Surrogate-model predictions

ML-predicted r²SCAN+rVV10 run on orthorhombic RuB2(001) on hexagonal VB2(10-12) finished: work of separation = 4.16 J/m2